{"compound": "Au alloyed with Cd (T = 400 K)", "method": "ML-DFT (r2SCAN)", "free energy of solute segregation to grain boundaries [eV]": -0.25}